Properties predicted by machine learning for real and hypothetical materials (not simulated directly):

| Crystal | Space group | System | Theory | Remark | Result |
|---|---|---|---|---|---|
| amorphous Fe76Nb10Si7B7 | - | - | ML-DFT-r2SCAN | a learned potential made the glass | formation energy per atom (E_form) 0.04 eV per atom |
| Sr2Si3HN7 | P-1 | - | ML-DFT-HSE06 | - | predicted E_g 4.58 eV |
| KDyS₂(10-11)/AgLaOS(001) | - | - | ML-r2SCAN+rVV10 | this method failed a lab check | ideal work of separation 0.90 J/m² |
| monoclinic Sr₂Ca₂Mg₃Zn₂GeRh | Cm, #8 | - | ML-r2SCAN+rVV10 | - | ΔH_f -0.33 eV per atom |
| Al18CrFe5Ge7 | Pnma | Cr and Ge on each other's sites, charge: 0 | ML-DFT-r2SCAN | - | energy cost of swapping two nearby atoms 1.27 eV |
| GaN covered by amorphous Sb₀.₇Hf₀.₃O₂.₃₅ | - | - | ML-r2SCAN with hybrid band edges | a learned potential made the glass; this method failed a lab check | conduction band offset ΔE_c (positive if lower in GaN) 0.02 eV |
| rhombohedral Ti₂₅Pt₂₇Sn₂₆ | R3, #146 | - | ML-DFT-r2SCAN | - | compression modulus 145 GPa |
| tetragonal Ni₁₂As₅ | I4/m, #87 | - | ML-DFT-r2SCAN | - | predicted E_g 0.00 eV |